Estimates, from a fitted model

Hi all, just a reminder that the ML-estimated low-frequency dielectric constant of Ti$_3$Ta$_5$La$_3$Ba$_4$O$_{27}$ is 56.

RbSbO$_5$H$_4$, ML-estimated static dielectric constant ε(0): 6.7 (RT)